Calculated results with some random noise added

formula; symmetry; system; method; remark; result
o-HfO2; #29; C_O-Sr_Hf complex; approximate HSE; -; E(+/0) - E_VBM 3.78 eV
monoclinic ZrO2; P21/c; Hf on Zr's site next to Mg on Zr's site; approximate HSE; "the host may rearrange around Hf_Zr–Mg_Zr(+1); the host may rearrange around Mg_Zr(+1)"; binding energy of the complex (Hf_Zr^0 + Mg_Zr^+ → (Hf_Zr–Mg_Zr)^+, positive if bound) 0.15 eV
beta-N4Si3; -; B_Si-B_Si complex; approximate HSE; the host may rearrange around B_Si–B_Si(0); E_CBM - E(0/−) 4.21 eV
In2O3; Ia-3; Zr migration by the interstitial mechanism, bixbyite, charge +4; approximate r²SCAN; "In r2SCAN a form with the displaced host atom further from the guest, or the host further rearranged, lies up to 0.8 eV below the lowest compact form; The lowest form's or the saddle's largest moves, in the smaller cell and then in HSE06, add up to over 0.8 Å, so HSE06's value is less sure"; energy barrier for three-dimensional migration 1.94 eV